# Output of a DFT surrogate for possibly hypothetical materials (not simulated directly)

1. Bi2Te3 in R-3m, (10-17) surface: ML-r2SCAN ionization energy 5.22 eV